Machine-learning estimates, not calculations

NiO(100) (Fm-3m) grown on TeO2(110) (P41212) by ML-estimated r2SCAN+rVV10 → work of separation W_sep 0.8 J m-2
CuAu(110) (P4/mmm) grown on BaMg2P2(10-11) (P-3m1) by ML-estimated r2SCAN+rVV10 (remark: this method failed a lab check: work of separation) → work of separation W_sep 1.3 J m-2